Values estimated by a neural network for known or invented materials (not simulated directly).

Crystal  Space group  Case  Method  Specific surface energy [J m⁻²]
MgI₂·6H₂O  C2/m  (010) face  ML-r2SCAN+rVV10  0.23